{"compound": "Li₃Pb(HF₂)F₆", "space_group": "Pmn2₁", "method": "ML-r²SCAN", "predicted electronic band gap [eV]": 4.10}
{"compound": "monolayer PbI2 on Ta(110)", "method": "ML-r2SCAN+rVV10 with HSE06 band edges", "remark": "this method failed a lab check", "n-type Schottky barrier [eV]": 1.12}
{"compound": "La₃Hf₃As₂N₂", "space_group": "P2", "method": "ML-r²SCAN", "intrinsic resistivity at 300 K [μΩ cm]": 95}
{"compound": "Fe4Ge3Si", "space_group": "R3", "system": "(2-1-13) surface", "method": "ML-r²SCAN", "surface energy γ [J/m²]": 1.26}